| compound | symmetry | case | theory | remark | result |
|---|---|---|---|---|---|
| Sc3Au11 | Immm | - | ML-r2SCAN | - | energy of formation -0.5 eV per atom |
| ZrNi3 | I4/mmm | (112) surface | ML-r2SCAN | - | work function 4.3 eV |
| LiLa2AsO6 | #14 | - | ML-r2SCAN+rVV10 | - | shear modulus 67 GPa |
| Na3RaMg3ClF14 | #166 | - | ML-r2SCAN | - | hole mass 15 m_e |
| HfVInC | P63mc | (10-10) surface | ML-PBEsol | - | work function 4.0 eV |
| LaNb4Al3CrGa | P-4m2 | - | ML-r2SCAN | - | predicted band gap 0.0 eV |
| V2B2O5 | #33 | - | ML-r2SCAN | - | mean electron mass 3 electron masses |
| HfSi2 on top of 3C-SiC(100) | - | - | ML-r2SCAN | - | interface energy 2.1 J/m² |
| Ca4MgSi2N6 | #70 | Vac_Mg center | ML-r2SCAN with HSE06 band edges | further charges may be stable | transition level above valence band (0/-1) 0.6 eV |
| Ca2HgGe | #225 | - | ML-r2SCAN | - | bulk modulus 44 GPa |
| AlP/AlGaAs (Al content 68.75%) heterostructure, coherently strained to (110)-oriented GaAs | - | - | ML-HSE06+SOC | this method failed a lab check | hole barrier from the first layer into the second -0.6 eV |
| Mo(Pd) alloy at 750 K | - | - | ML-r2SCAN | - | free energy of segregation to grain boundaries -1.1 eV |
| Pb2SbF7 | Cmc21 | - | ML-GW (G0W0 from r2SCAN) | - | predicted band gap 6.9 eV |
| Hf3Ru4Ge | #24 | - | ML-r2SCAN | - | predicted band gap 0.0 eV |
| H3(AsO4)2 | #2 | - | ML-HSE06 | - | electronic permittivity 2.8 |
| SrFe5OsO11 | Pnma | - | ML-r2SCAN+U and HSE06 | - | static permittivity 25 |
| Ca2NiSO6 (110) | #14 | - | ML-r2SCAN | - | ionization potential 5.0 eV |
| a-Si0.55Ta0.28Y0.17O1.182N0.582 | - | - | ML-r2SCAN | a learned potential made the glass | formation energy -2.4 eV/atom |
| PdCuC (011) | #63 | - | an ML model of the study of adsorption in HSE06 (starting from r2SCAN's structures) | - | adsorption energy of F by HSE06 -0.1 eV |
| crystalline Hf3MoN4 on amorphous Al2O3 | - | - | ML-r2SCAN | a learned potential made the glass; this method failed a lab check | effective work function 5.0 eV |
| Ag(111)–TiN(110) (rock salt type) interface | - | - | ML-r2SCAN+rVV10 | this method failed a lab check | work of separation 2.0 J/m² |
| Sr2HoInTe5 (010) | #36 | from the bulk band edges | ML-HSE06 | 4f levels left out | ionization potential 5.9 eV |
| Ba4PtO6 | #167 | - | ML-r2SCAN0 | - | static permittivity 16 |
| amorphous In56Zn31Se9P4 oxide | - | - | ML-r2SCAN+rVV10 | a learned potential made the glass | Young's modulus 95 GPa |